Estimated by a model fitted to DFT

At the surrogate HSE06 level, Ag on C's site next to interstitial Be in C (Fd-3m) shows a pairing energy for Fermi energy at mid-gap (positive = bound) of 3.9 eV.

At the estimated HSE06 level, a complex of a Hf-on-Ca substitution and a Hf-on-Ca substitution in fluorite CaF<sub>2</sub> shows a pairing energy for Hf<sub>Ca</sub>[+] + Hf<sub>Ca</sub>[2+] ⇌ (Hf<sub>Ca</sub>-Hf<sub>Ca</sub>)[3+] (positive = bound) of -0.33 eV.

According to estimated HSE06, a complex of a Nb-on-Zr substitution and interstitial N in monoclinic ZrO<sub>2</sub> (No. 14) has a pairing energy for Nb<sub>Zr</sub>[+] + N<sub>i</sub>[-] ⇌ (Nb<sub>Zr</sub>-N<sub>i</sub>)[0] (positive = bound) of 0.56 eV.

According to surrogate HSE06, a complex of a B-on-Ga substitution and a Hf-on-Ga substitution in wurtzite GaN has a pairing energy for neutral defects (positive = bound) of 0.16 eV.

At the estimated HSE06 level, a complex of an O vacancy and interstitial K in low quartz (SiO<sub>2</sub>) shows a pairing energy for V<sub>O</sub>[2+] + K<sub>i</sub>[+] ⇌ (V<sub>O</sub>-K<sub>i</sub>)[3+] (positive = bound) of -1.18 eV.

According to surrogate HSE06, a complex of a Si-on-Ga substitution and interstitial Li in zinc-blende GaAs (No. 216) has a pairing energy for Si<sub>Ga</sub>[+] + Li<sub>i</sub>[+] ⇌ (Si<sub>Ga</sub>-Li<sub>i</sub>)[2+] (positive = bound) of -0.38 eV.

At the surrogate HSE06 level, a complex of a F-on-O substitution and interstitial N in ferroelectric orthorhombic HfO<sub>2</sub> shows a pairing energy for F<sub>O</sub>[+] + N<sub>i</sub>[-] ⇌ (F<sub>O</sub>-N<sub>i</sub>)[0] (positive = bound) of 0.52 eV.

At the estimated HSE06 level, Ca on Sn's site next to Sr on Sn's site in rutile SnO2 (P42/mnm) shows a pairing energy for Ca<sub>Sn</sub>[0] + Sr<sub>Sn</sub>[0] ⇌ (Ca<sub>Sn</sub>-Sr<sub>Sn</sub>)[0] (positive = bound) of 1.92 eV.